Crystal & Space group & Case & Method & Remark & Result \\
\hline
CuAlO$_2$ (01-12) (R-3m)/ZnAl$_2$S$_4$ (100) (Fd-3m) interface, lattice match 2 & - & - & ML-r²SCAN+rVV10 & - & interfacial dipole -0.90 eV \\
Ag$_3$NbS$_4$ & P-43m, no. 215 & point defect Sb$_{\mathrm{S}}$, at the allowed chemical potentials that minimize its formation energy & ML-r²SCAN+rVV10 with HSE06 band edges & further charges may be stable & energy of formation for net charge -1 with the electron chemical potential at the VBM 3.79 eV \\